Estimated by a model fitted to DFT

Q: What does estimated r2SCAN give for Fe on the C site paired with a C vacancy in the +2 charge state in 3C-SiC?
A: The migration energy is 6.16 eV.